| Compound | Symmetry | System | Method | Remark | Result |
|---|---|---|---|---|---|
| GaSb0.75As0.25/AlSb0.8125As0.1875, coherently strained to (001)-oriented Zn0.625Cd0.375Se | - | - | ML-HSE06+SOC | this method failed a lab check | hole barrier from the first layer into the second 0.38 eV |
| CsDyMo2O8 | P2/c | Nb on Mo's site | an ML model of the study of a defect (r2SCAN, against HSE06's band edges) | further charges may be stable | defect's formation energy in mid-gap, under the growth that favours it 1.77 eV |
| tetragonal MgLaPrO4 | P4/nmm, tetragonal | - | ML-r2SCAN+U | - | shear modulus 76 GPa |
| Ca5Mn3O12 | P212121 | - | ML-r2SCAN+U | - | bulk modulus 109 GPa |
| monoclinic dibarium germanate | P2_1/c, monoclinic | K_{Ba} | ML-HSE06 | further charges may be stable | transition level above valence band (0/-1) 0.82 eV |
| amorphous La0.56Al0.44O0.766N0.49 | - | - | ML-r2SCAN with HSE06's shift | a learned potential made the glass; this method failed a lab check | predicted Tauc gap 3.40 eV |
| orthorhombic CaAu2SnS4 | I222, orthorhombic | - | ML-r2SCAN+rVV10 | without LO-TO splitting | highest zone-center phonon frequency 347 cm-1 |
| crystalline Ni3Al on amorphous HfO2 with 2 O/nm² between them | - | - | ML-r²SCAN | a learned potential made the glass; this method failed a lab check | effective work function 4.62 eV |
| Ga0.875In0.125Sb/In0.6875Al0.0625Ga0.25As0.75Sb0.25, coherently strained to (001)-oriented In0.25Al0.75Sb | - | - | ML-HSE06+SOC | this method failed a lab check | hole barrier from the first layer into the second 0.28 eV |
| CoAlCr4S8 | F-43m | - | ML-HSE06 | - | predicted band gap 1.44 eV |
| Na3Ni3I2Br4 | C2/m | - | ML-GGA-PBEsol | - | shear modulus 9.7 GPa |
| monoclinic Zr5RuN3 | C2, monoclinic | - | ML-r²SCAN | - | bulk modulus 202 GPa |